Crystal	Method	Remark	Electron barrier from the first layer into the second [eV]
Hg0.125Zn0.4375Cd0.4375S0.4375Te0.5625/Zn0.875Mg0.125Te on MgSe0.375Te0.625(001)	ML-HSE06 + spin-orbit coupling	this method failed a lab check	0.9
GaSb0.5625As0.4375/GaAs, coherently strained to (001)-oriented In0.4375Al0.5625As	ML-HSE06 + spin-orbit coupling	this method failed a lab check	-0.3
Al0.4375In0.5625P/In0.6875Ga0.3125As0.3125P0.6875, coherently strained to (001)-oriented In0.375Al0.625As	ML-HSE06 + spin-orbit coupling	this method failed a lab check	-0.5
InP/AlAs0.125P0.375Sb0.5 on GaSb(001)	ML-HSE06 + spin-orbit coupling	this method failed a lab check	0.4